Learned estimates of DFT results for possibly hypothetical materials (not simulated directly):

[ML-r²SCAN] PtRh₂Zr₄ (R3̄m, rhombohedral): bulk over shear modulus = 3.34
[ML-r²SCAN] InRhBa₂ (Amm2, orthorhombic): highest plasma frequency = 2.99 eV
[ML-r²SCAN+U] Rh₄Tl₄Mn₃Li₂O₁₂ (P3m1, trigonal): estimated least direct gap = 0.81 eV
[ML-r²SCAN+U] Ba3MgIn2O9 (P-3m1): mean sound speed = 3.29 km/s
[ML-r²SCAN] Sc3Pd2Rh7 (R-3m): interband ε2 (0.5 eV) = 116
[ML-r²SCAN] Ag₂La₈Si (C2/m, monoclinic): absorption of a small sphere in water (400 to 700 nm) = 18.0 μm²/μm³
[ML-r²SCAN] CaLaPd2Al2 (P-3m1): hydrostatic bulk modulus = 62 GPa
[ML-r²SCAN] YCuBaS₃ (Cmcm, orthorhombic): electron Frohlich coupling = 1.68
[ML-r²SCAN+rVV10] amorphous B59C13N20H8 at 2.313 g/cm³ (remark: a learned potential made the glass; the potential biases the coordination): mean coordination = 4.0
[ML-r²SCAN+U shifted to the HSE06 gap] Sr₄ZnO₅ (Immm, orthorhombic): birefringence at 589 nm = 0.026
[ML-r²SCAN] Ca4Mg2Sc24In11Pd2 (P2/m): interband ε2 (1.25 eV) = 29.5
[ML-r²SCAN+rVV10 and r²SCAN] TaKS₄ (P3₁, trigonal): strongest infrared line's intensity = 229 km/mol
[ML-r²SCAN] Ga₄MoTi (I4/mcm, tetragonal): Debye temperature = 378 K
[ML-HSE06 + spin-orbit coupling] ZnO/In0.25Ga0.75N on AlN(0001): estimated second layer's gap = 2.00 eV
[ML-r²SCAN+rVV10] CaSnO₃ (001) covered by Au (001): spacing = 1.95 Å
[ML-HSE] GePdMo₂O₈ (Cmc2₁, orthorhombic): net magnetic moment = 0.001 μB/atom